C22W78 amorphous alloy (density 2.074 g/cm³) by ML-r²SCAN+rVV10 (remark: a learned potential made the glass) -> formation energy relative to the pure elements 0.4 eV/atom